{"formula": "non-crystalline zinc aluminum oxide (Al/(Zn+Al) = 0.24)", "xc": "ML-r2SCAN", "remark": "a learned potential made the glass", "ε(0)": 11.0}
{"formula": "Tl3BaCuTe3", "sg": "Pmm2", "case": "(101) surface", "xc": "ML-r2SCAN+rVV10", "surface energy γ [J m⁻²]": 0.35}